These notes report only estimates from a machine-learned model of what the named methods would give, not calculations or measurements. Some random noise has been added.

Modelling the interface between Re(0001) and YVO₄(100) containing F at 0.86 monolayer coverage (remark: this method failed a lab check: a work of adhesion's change between two substrates) with ML-predicted r2SCAN+rVV10, one finds that the relaxed work of separation (cost per unit area of detaching the film, with the impurity on the more favourable face) is 0.4 J m⁻².
Going by ML-predicted DFT-HSE06, the binding energy E$_b$ for neutral pair from neutral constituents (isolated defects minus complex) for F on Ge's site next to interstitial S in diamond-cubic Ge (Fd-3m) should be about 2.2 eV.
For a system consisting of S on the Si sublattice at the interface that Si(111) forms with PdGe (MnP type) (remark: an idealized interface), the ML-predicted DFT-r2SCAN segregation energy (negative when the best interface site is more stable than a site inside the semiconductor) is about -1.84 eV.
Density functional theory with ML-predicted DFT-HSE06 puts the complex binding energy (sum of the two neutral formation energies minus that of the neutral pair) for ML WS₂ containing the Ru adatom and a single S adatom as nearest neighbours at 2.71 eV.
Method: ML-predicted DFT-HSE06; property: binding energy (positive if they attract) (between neutral defects); structure: the Sᵢ-Al_Sr associate in tetragonal STO; value: about 4.0 eV.
The predicted trapping energy (energy released when the neutral cluster binds one more neutral interstitial) for a single S interstitial held at a dopant-vacancy complex of composition AsV in diamond cubic Si (Fd-3m), using ML-predicted DFT-HSE06, is about 4.7 eV.
The value we adopt for the ML-predicted r2SCAN+rVV10 work of adhesion (energy per area to part the interface into relaxed surfaces, leaving the impurity where the energy is lower) of Ag(111) on Ca-terminated CaSnO₃(010) with B at a coverage of 2/3 ML trapped beneath the film (remark: this method failed a lab check: a work of adhesion's change between two substrates) is about 1.24 J m⁻².
The ML-predicted r2SCAN+rVV10 relaxed work of separation for TiC(110) covered first with 3.8e14 atoms/cm² of S and then with Ba(110) (remark: this method has passed no lab check, and failed one on pairs that react) is 2.1 J m⁻².
The ML-predicted DFT-HSE06 number for the binding energy (positive if they attract) (between neutral defects) of Zr on Si's site next to interstitial Fe in diamond cubic Si (Fd-3m) is about 1.3 eV.
When substitutional Mo on the Zn site next to a Zn vacancy in cubic zinc monoselenide is treated with ML-predicted DFT-HSE06, the binding energy of the complex (positive means attraction) for neutral pair from neutral constituents is 2.8 eV.
